Estimated by a model fitted to DFT

We ran ML-predicted r²SCAN+rVV10 on the YF3(010) (Pnma)/TlCl(110) (Pm-3m) interface and found that its work of separation is 0.29 J/m2.
When P6322 Ni3N(10-11) on Cmcm TiSi2(021) is calculated with ML-predicted r²SCAN+rVV10, the work of separation is 4.23 J/m2.
We ran ML-predicted r²SCAN+rVV10 on the MgB2(10-10) (P6/mmm)/ZrW2(111) (Fd-3m) interface and found that its work of separation is 5.82 J/m2.
When Cmcm BaPd(010) on P63/mmc Cd(10-11) is calculated with ML-predicted r²SCAN+rVV10, the work of separation is 1.36 J/m2.